Values estimated by a neural network for real and hypothetical materials (not first-principles results):

Formula & Functional & Φ$_{Bn}$ [eV] \\
\hline
Pt$_{3}$Sn(111)–monoclinic tungsten trioxide-structured WO$_{3}$($\bar{1}$01) interface & ML-r2SCAN+rVV10 with HSE06 band edges & 0.09 \\